Estimates, from a fitted model

For each compound: ML-estimated θ_D [K]; ML-estimated melting point [K]; ML-estimated formation enthalpy [eV per atom]; ML-estimated thermal conductivity κ [W/(cm K)]
PdGe$_{0.1}$Si$_{0.9}$, 354 1300 -0.50 0.328
Mo6PrTe8, 206 1500 -0.50 0.0137
Ba$_2$MnSe$_2$Cl$_2$O$_6$ (Pnnm), 253 1100 -2.08 0.0113
Pd$_{2.956}$Au$_{0.0892}$O$_{0.0028}$Sn$_{0.952}$, 291 1500 -0.51 0.129
ZrOs4Sb12, 279 1500 -0.20 0.0241
SrNbSi$_4$, 469 1700 -0.44 0.126
In$_{0.084}$Ir$_{0.9}$SeSb$_{0.756}$, 290 1700 -0.52 0.055
La$_2$Nb$_{0.06}$S$_{0.94}$O$_2$, 348 2300 -3.57 0.0465